Crystal  Symmetry  Case  Functional  Remark  Result
cubic Au(110) covered by orthorhombic VB(010), fit 4  -  -  ML-r2SCAN+rVV10  this method failed a lab check  W_sep 3.76 J/m^2
non-crystalline silicon titanium oxide (Ti/(Si+Ti) = 0.47)  -  -  ML-r2SCAN+rVV10  a learned potential made the glass  dens. 2.81 g/cm3
C8H12N2O4P2Zn  P21  -  ML-r2SCAN+rVV10  -  effective mass of electrons 5.8 m0
MgAl2Si6O16  P1  at 300 K  ML-DFT-r2SCAN  -  isotopically pure κ_ph 3.9 W/(m K)
Zn3Pt4Y2  No. 64  -  an ML model of the bands' velocities (r2SCAN, with PBEsol's spin-orbit correction)  -  r2SCAN plasma frequency 3.16 eV
cubic HoRh(110) covered by orthorhombic NdBO3(101)  -  -  ML-r2SCAN+rVV10  this method failed a lab check  W_sep 1.60 J/m^2
YGa6 on In2AsP(001)  -  -  ML-r2SCAN with HSE06 band edges  this method failed a lab check  Schottky barrier height for electrons -0.25 eV
LiPO2(0001) [P6_3/mmc] covered by cubic GeTe(111)  -  -  ML-r2SCAN+rVV10  this method failed a lab check  W_sep 0.30 J/m^2
columbite-type Nb2MgO6  -  H in an interstitial position  ML-r2SCAN with HSE06 band edges  further charges may be stable  acceptor ionization energy (0/1-) 4.51 eV
Li3CsBr2Cl2  No. 65  -  ML-r2SCAN+rVV10  -  predicted VBM–CBM gap 5.50 eV
La2Pd2O7  Fd-3m  neutral O vacancy, O-rich  ML-DFT-r2SCAN  -  energy of formation 2.19 eV
interface between Ta5B6 and 4H-SiC(000-1)  -  -  ML-r2SCAN with HSE06 band edges  this method failed a lab check  Schottky barrier height for electrons 1.03 eV
Ba2SbBr  No. 166  (0001) surface  ML-r2SCAN+rVV10  -  IP 3.94 eV
bilayer ScMgP2Se6  -  -  ML-r2SCAN+rVV10  this method failed a lab check  work of separation W_sep 0.242 J/m^2
BeHf2Si  No. 11  (0 0 1) surface  ML-DFT-r2SCAN  -  E_vac − E_F 3.17 eV
interface between WC and Ge(110)  -  -  ML-DFT-r2SCAN  -  interfacial energy 2.57 J/m^2
AlZnGaO4  I-42d  neutral O vacancy, O-rich  ML-DFT-r2SCAN  -  energy of formation 5.21 eV
C17H16O2  P21  (101) surface  ML-DFT-r2SCAN  -  IP 5.38 eV
BiMgBa2Sb  No. 36  La-for-Ba substitution, in the growth that favours it most  ML-r2SCAN+rVV10 with HSE06 band edges  further charges may be stable  defect formation energy E^f for a mid-gap Fermi level 0.05 eV
Y4Ag2ZnAl  R-3m  -  ML-DFT-r2SCAN  -  intraband plasma frequency 3.49 eV
Sr in Pt at 750 K  -  -  ML-DFT-r2SCAN  -  segregation free energy at grain boundaries (ΔF_seg) -1.47 eV
AcGe3Ni2  Pnma  -  ML-DFT-r2SCAN  -  predicted VBM–CBM gap 0.00 eV
amorphous As40La23Mg20Al17 oxynitride with 24% N  -  -  ML-DFT-r2SCAN  a learned potential made the glass  predicted electronic band gap taking tail states into account 2.92 eV
Nb8Mg7S2O27  No. 1  -  ML-DFT-r2SCAN  -  effective mass of electrons 7.6 m0